At the ML-r2SCAN with hybrid band edges level, amorphous Al0.7B0.3O0.6N0.6 on 4H-SiC (remark: a learned potential made the glass; this method failed a lab check) shows an electron tunneling barrier of 1.1 eV. At the ML-r2SCAN with hybrid band edges level, amorphous Ho0.7Al0.3O1.5 on 4H-SiC (remark: a learned potential made the glass; this method failed a lab check; 4f levels left out) shows an electron tunneling barrier of 0.4 eV. At the ML-r2SCAN with hybrid band edges level, a Sc2Zr2O7/GaN stack (remark: a learned potential made the glass; this method failed a lab check) shows an electron tunneling barrier of 1.5 eV. According to ML-r2SCAN with hybrid band edges, a Ga0.6Nb0.4O1.9/GaAs stack (remark: a learned potential made the glass; this method failed a lab check) has an electron tunneling barrier of 0.9 eV. At the ML-r2SCAN with hybrid band edges level, amorphous Zr0.7Si0.3O1.45N0.36 on 4H-SiC (remark: a learned potential made the glass; this method failed a lab check) shows an electron tunneling barrier of 0.4 eV. At the ML-r2SCAN with hybrid band edges level, a N0.7Ti0.3O2.35/1L MoS2 stack (remark: a learned potential made the glass; this method failed a lab check) shows an electron tunneling barrier of 0.7 eV. At the ML-r2SCAN with hybrid band edges level, a Si0.9B0.1O1.95/1L MoS2 stack (remark: a learned potential made the glass; this method failed a lab check) shows an electron tunneling barrier of 3.3 eV. At the ML-r2SCAN with hybrid band edges level, a Ta0.9Si0.1O2.45/InGaSb2 stack (remark: a learned potential made the glass; this method failed a lab check) shows an electron tunneling barrier of 2.0 eV. At the ML-r2SCAN with hybrid band edges level, a BeSiO3/Ge7Sn stack (remark: a learned potential made the glass; this method failed a lab check) shows an electron tunneling barrier of 4.6 eV. According to ML-r2SCAN with hybrid band edges, amorphous Ti0.7Ta0.3O1.56N0.39 on SiGe3 (remark: a learned potential made the glass; this method failed a lab check) has an electron tunneling barrier of 0.6 eV. According to ML-r2SCAN with hybrid band edges, a BLaO3/3C-SiC stack (remark: a learned potential made the glass; this method failed a lab check) has an electron tunneling barrier of 3.4 eV. At the ML-r2SCAN with hybrid band edges level, a Sc0.7B0.3O0.91N0.39/InAlAs2 stack (remark: a learned potential made the glass; this method failed a lab check) shows an electron tunneling barrier of 1.7 eV.